Estimated by a model fitted to DFT

Calculations on TaN(10-10) (P-62m) covered by cubic MgAg(110) with surrogate r²SCAN+rVV10 yield an ideal work of separation (W_sep) of 2.7 J m⁻². With surrogate r²SCAN+rVV10, we obtain for Pbcm CaNb2O4(100) on I4/m Ba2CaWO6(110) an ideal work of separation (W_sep) of 1.5 J m⁻². With surrogate r²SCAN+rVV10, we obtain for cubic Mg2Sn(110) covered by tetragonal Ti5Se4(100) (remark: this method failed a lab check: work of separation) an ideal work of separation (W_sep) of 0.6 J m⁻². Calculations on I4/mmm WSi2(110) on F-43m ZnS(111)A with surrogate r²SCAN+rVV10 (remark: this method failed a lab check: work of separation) yield an ideal work of separation (W_sep) of 1.2 J m⁻². With surrogate r²SCAN+rVV10, we obtain for trigonal CaMg2As2(10-11) covered by cubic CoSi2(111) (remark: this method failed a lab check: work of separation) an ideal work of separation (W_sep) of 1 J m⁻². With surrogate r²SCAN+rVV10, we obtain for tetragonal ZrAl3(001) covered by orthorhombic Ru5Si3(100) an ideal work of separation (W_sep) of 4.3 J m⁻². With surrogate r²SCAN+rVV10, we obtain for C15 NdMg2(111) covered by hexagonal SrPd5(0001) an ideal work of separation (W_sep) of 3.8 J m⁻². Calculations on cubic Si(111) covered by cubic V3Sb(111) with surrogate r²SCAN+rVV10 (remark: this method failed a lab check: work of separation) yield an ideal work of separation (W_sep) of 4.1 J m⁻². With surrogate r²SCAN+rVV10, we obtain for rhombohedral ZnTiO3(10-14) covered by SiO2(110) (I-42d) an ideal work of separation (W_sep) of 2 J m⁻². With surrogate r²SCAN+rVV10, we obtain for monoclinic Cu2SiSe3(010) covered by cubic Ca(111) (remark: this method failed a lab check: work of separation) an ideal work of separation (W_sep) of 2.1 J m⁻². With surrogate r²SCAN+rVV10, we obtain for hexagonal MgTe(10-10) covered by cubic NaF(100) an ideal work of separation (W_sep) of 0.5 J m⁻². With surrogate r²SCAN+rVV10, we obtain for cubic KMgF3(100) covered by rhombohedral NaLuS2(10-14) an ideal work of separation (W_sep) of 0.9 J m⁻². With surrogate r²SCAN+rVV10, we obtain for P4/nmm LaOF(100) on Pnma CaZrO3(100) an ideal work of separation (W_sep) of 1.5 J m⁻². With surrogate r²SCAN+rVV10, we obtain for layered antiperovskite Na4OI2(001) covered by orthorhombic AlTaO4(010) an ideal work of separation (W_sep) of 0.6 J m⁻². Calculations on tetragonal CuAl2(101) covered by cubic MgPd(100) with surrogate r²SCAN+rVV10 yield an ideal work of separation (W_sep) of 3.5 J m⁻². With surrogate r²SCAN+rVV10, we obtain for bcc Mo(100) covered by hexagonal Ru(10-10) an ideal work of separation (W_sep) of 5.6 J m⁻². Calculations on cubic Na2Se(111) covered by L12 Ni3Si(111) with surrogate r²SCAN+rVV10 (remark: this method failed a lab check: work of separation) yield an ideal work of separation (W_sep) of 0.7 J m⁻². With surrogate r²SCAN+rVV10, we obtain for rhombohedral BiFeO3(11-20) covered by cubic Si(110) an ideal work of separation (W_sep) of 2.4 J m⁻². With surrogate r²SCAN+rVV10, we obtain for a Pt3Sn(111) coating on OsB2(210) (remark: this method has passed no lab check, and failed one on pairs that react) a separation work of 3.1 J m⁻². With surrogate r²SCAN+rVV10, we obtain for a Sb(0001) coating on Ti2N(111) (remark: this method has passed no lab check, and failed one on pairs that react) a separation work of 1.5 J m⁻². With surrogate r²SCAN+rVV10, we obtain for I4/mcm Ta2B(001) on Pnma NdScO3(100) (remark: this method failed a lab check: work of separation) an ideal work of separation (W_sep) of 2.3 J m⁻². Calculations on monoclinic ZrTe3(001) covered by tetragonal Sn(110) with surrogate r²SCAN+rVV10 yield an ideal work of separation (W_sep) of 0.5 J m⁻². Calculations on cubic Cu3TaS4(110) covered by cubic ZnSe(110) with surrogate r²SCAN+rVV10 yield an ideal work of separation (W_sep) of 0.7 J m⁻². With surrogate r²SCAN+rVV10, we obtain for cubic BaNbO3(100) covered by orthorhombic CrB(010) an ideal work of separation (W_sep) of 5.3 J m⁻². Calculations on a Sr(001) coating on N-terminated tungsten carbide-type TaN(0001) with surrogate r²SCAN+rVV10 (remark: this method has passed no lab check, and failed one on pairs that react) yield a separation work of 3.4 J m⁻². Calculations on Fd-3m NdMg2(100) on Fm-3m CsF(100) with surrogate r²SCAN+rVV10 (remark: this method failed a lab check: work of separation) yield an ideal work of separation (W_sep) of 0.7 J m⁻². Calculations on a Ce(111) coating on B-terminated ScB2(0001) with surrogate r²SCAN+rVV10 (remark: this method has passed no lab check, and failed one on pairs that react) yield a separation work of 5.7 J m⁻². With surrogate r²SCAN+rVV10, we obtain for tetragonal W5Si3(101) covered by orthorhombic W2C(010) an ideal work of separation (W_sep) of 5.5 J m⁻². Calculations on Im-3m Fe(110) on Ccce AuSn4(010) with surrogate r²SCAN+rVV10 yield an ideal work of separation (W_sep) of 2.8 J m⁻². Calculations on C15 YNi2(111) covered by cubic BaMoO3(111) with surrogate r²SCAN+rVV10 yield an ideal work of separation (W_sep) of 2.6 J m⁻². Calculations on tetragonal Pt3Ge(101) covered by rhombohedral B13C2(0001) with surrogate r²SCAN+rVV10 yield an ideal work of separation (W_sep) of 4.1 J m⁻². With surrogate r²SCAN+rVV10, we obtain for Pnma TiB(001) on Fd-3m ZnGa2O4(100) (remark: this method failed a lab check: work of separation) an ideal work of separation (W_sep) of 4.6 J m⁻².